ML estimates for real and hypothetical materials:

SrUO4 (Cmmm), temperature: 300 K
functional: ML-r²SCAN
isotopically pure lattice thermal conductivity: 8.9 W/(m K)

Mg6Se5S (C2/m)
functional: ML-r2SCAN+rVV10
mean lattice thermal conductivity with one isotope of each element at 300 K by the Boltzmann equation in r2SCAN: 5.4 W/(m K)

InAl7Sb8 (F-43m)
functional: ML-r²SCAN
mean lattice thermal conductivity with one isotope of each element at 300 K by the Boltzmann equation in r2SCAN: 28.3 W/(m K)

K2Mg2Nb4O13 (C2/m)
functional: ML-r²SCAN
mean lattice thermal conductivity with one isotope of each element at 300 K by the Boltzmann equation in r2SCAN: 3.16 W/(m K)

Fr6Sn2CS9 (C2/m), at 300 K
functional: ML-r2SCAN+rVV10
isotopically pure lattice thermal conductivity: 0.34 W/(m K)

RaTe2O6 (Cmcm)
functional: ML-r²SCAN
mean lattice thermal conductivity with one isotope of each element at 300 K by the Boltzmann equation in r2SCAN: 1.88 W/(m K)

BaZnH4 (I4_1/amd), temperature: 300 K
functional: ML-r²SCAN
isotopically pure lattice thermal conductivity: 4.0 W/(m K)

KErS2 (R-3m), temperature: 300 K
functional: ML-r2SCAN+rVV10
isotopically pure lattice thermal conductivity: 5.6 W/(m K)

BiSb3Se6 (R-3m), temperature: 300
functional: ML-r2SCAN+rVV10
mean lattice thermal conductivity with one isotope of each element at 300 K by the Boltzmann equation in r2SCAN: 1.16 W/(m K)

LiAsP2O7 (C2), temperature: 300 K
functional: ML-r²SCAN
isotopically pure lattice thermal conductivity: 1.65 W/(m K)

NdTaO4 (Pbca), temperature: 300
functional: ML-r²SCAN
mean lattice thermal conductivity with one isotope of each element at 300 K by the Boltzmann equation in r2SCAN: 4.0 W/(m K)

K2Mg3V2O8(OH)2 (C2/m), temperature: 300 K
functional: ML-r2SCAN+U
isotopically pure lattice thermal conductivity: 3.06 W/(m K)

Cd3S2I2 (I213), at 300 K
functional: ML-r2SCAN+rVV10
isotopically pure lattice thermal conductivity: 0.58 W/(m K)

Be6Ag2SnHgSe4S6 (P1)
functional: ML-r²SCAN
mean lattice thermal conductivity with one isotope of each element at 300 K by the Boltzmann equation in r2SCAN: 2.06 W/(m K)

Co2GeO4 (Pnma), at 300 K
functional: ML-r2SCAN+U
isotopically pure lattice thermal conductivity: 6.9 W/(m K)

CaSiWO6 (P312)
functional: ML-r²SCAN
mean lattice thermal conductivity with one isotope of each element at 300 K by the Boltzmann equation in r2SCAN: 5.8 W/(m K)

AcMoO4F (P2_1/c), temperature: 300 K
functional: ML-r²SCAN
isotopically pure lattice thermal conductivity: 1.45 W/(m K)

NaMgAs (P4/nmm), temperature: 300
functional: ML-r²SCAN
mean lattice thermal conductivity with one isotope of each element at 300 K by the Boltzmann equation in r2SCAN: 2.49 W/(m K)

Sn6BiAs7S18 (P6_3/mmc), temperature: 300 K
functional: ML-r2SCAN+rVV10
isotopically pure lattice thermal conductivity: 0.74 W/(m K)

K2CoBr2F2 (C2/m), temperature: 300 K
functional: ML-r2SCAN+U+rVV10
isotopically pure lattice thermal conductivity: 1.56 W/(m K)

Li4HgP2 (R-3m), temperature: 300 K
functional: ML-r2SCAN+rVV10
isotopically pure lattice thermal conductivity: 4.0 W/(m K)

Yb2ZnIn2N8O19 (P3m1), temperature: 300
functional: ML-r2SCAN+rVV10
mean lattice thermal conductivity with one isotope of each element at 300 K by the Boltzmann equation in r2SCAN: 1.54 W/(m K)

KCuBi2 (Pna2_1), temperature: 300
functional: ML-r²SCAN
mean lattice thermal conductivity with one isotope of each element at 300 K by the Boltzmann equation in r2SCAN: 0.56 W/(m K)

Ra2ZnSe2F2 (P-4m2), temperature: 300 K
functional: ML-r²SCAN
isotopically pure lattice thermal conductivity: 2.86 W/(m K)

Mg2CoSO6 (R3), at 300 K
functional: ML-r2SCAN+U
isotopically pure lattice thermal conductivity: 10.1 W/(m K)

Sn2RuSbO6 (P21/c), at 300 K
functional: ML-r2SCAN+U
isotopically pure lattice thermal conductivity: 2.88 W/(m K)

Mn3SeS2 (Pm), temperature: 300 K
functional: ML-r2SCAN+rVV10
isotopically pure lattice thermal conductivity: 4.0 W/(m K)

GaTa2V2Se8 (Imm2), temperature: 300 K
functional: ML-r2SCAN+rVV10
isotopically pure lattice thermal conductivity: 6.2 W/(m K)

Mg3Zn2Si5Sb2As3P5 (I2_12_12_1), temperature: 300 K
functional: ML-r2SCAN+rVV10
isotopically pure lattice thermal conductivity: 10.8 W/(m K)

In5Te6AuSe2 (P-42m), at 300 K
functional: ML-r²SCAN
isotopically pure lattice thermal conductivity: 0.50 W/(m K)

Co3AgSn3Ge3Te6 (R-3)
functional: ML-r²SCAN
mean lattice thermal conductivity with one isotope of each element at 300 K by the Boltzmann equation in r2SCAN: 1.30 W/(m K)

Ca2Zn3C5N10 (P-1), at 300 K
functional: ML-r²SCAN
isotopically pure lattice thermal conductivity: 2.22 W/(m K)